Values estimated by a neural network for possibly hypothetical materials (not first-principles results).

## crystalline ZrAlN2–a-Al2O3 interface, with 4.5 interfacial O atoms per nm²
ML-DFT (r2SCAN) results
remark: a learned potential made the glass
rigid work of separation: 4.4 J m-2

## Ca3Tc–a-HfSiO4 interface, with 7 interfacial O atoms per nm²
ML-DFT (r2SCAN) results
remark: a learned potential made the glass
rigid work of separation: 2.3 J m-2

## PdTa–a-SiO2 interface
ML-DFT (r2SCAN) results
remark: a learned potential made the glass
rigid work of separation: 0.9 J m-2

## Bi3Ir–a-ZrO2 interface
ML-DFT (r2SCAN) results
remark: a learned potential made the glass
rigid work of separation: 0.1 J m-2

## crystalline Ni3Pt–a-Al2O3 interface
ML-DFT (r2SCAN) results
remark: a learned potential made the glass
rigid work of separation: 1.3 J m-2

## Nb3Sn on amorphous SiO2
ML-DFT (r2SCAN) results
remark: a learned potential made the glass
rigid work of separation: 0.6 J m-2

## largely disordered Zr3Rh–a-HfO2 interface, with 4.5 interfacial O atoms per nm²
ML-DFT (r2SCAN) results
remark: a learned potential made the glass
rigid work of separation: 3.8 J m-2

## largely disordered ZnZr–a-ZrO2 interface, with 7 interfacial O atoms per nm²
ML-DFT (r2SCAN) results
remark: a learned potential made the glass
rigid work of separation: 3.8 J m-2

## Hf3In on amorphous Al2O3
ML-DFT (r2SCAN) results
remark: a learned potential made the glass
rigid work of separation: 2.2 J m-2

## SnTi–a-Al2O3 interface, with 2 interfacial O atoms per nm²
ML-DFT (r2SCAN) results
remark: a learned potential made the glass
rigid work of separation: 1.6 J m-2

## crystalline MoZr–a-ZrO2 interface
ML-DFT (r2SCAN) results
remark: a learned potential made the glass
rigid work of separation: 3.9 J m-2

## crystalline SrWC2–a-Al2O3 interface, with 4.5 interfacial O atoms per nm²
ML-DFT (r2SCAN) results
remark: a learned potential made the glass
rigid work of separation: 2.2 J m-2